formula & symmetry & functional & result \\
\hline
Ag$_3$VTe$_4$ & I$\bar{4}$3m & ML-r²SCAN+rVV10 shifted to the HSE06 gap & refractive index at 589 nm 3.51 \\
LaSc4Si3P2Ru3 & C2/m & ML-DFT (r2SCAN) & reflectance (650 nm) 46.6 % \\
Si$_6$H$_5$AgSe$_2$S & P2$_1$2$_1$2$_1$ & ML-r²SCAN+rVV10 & electron density of states mass 1.97 m_e \\
Nb7Sn3Au3O24 & R3m & ML-DFT (r2SCAN) & hydrostatic bulk modulus 114 GPa \\